Machine-learning estimates, not calculations

{"compound": "Ge", "space_group": "#227", "system": "diffusion of interstitial ruthenium, diamond-cubic, charge state +1", "method": "estimated hybrid DFT (HSE06)", "migration barrier [eV]": 0.66}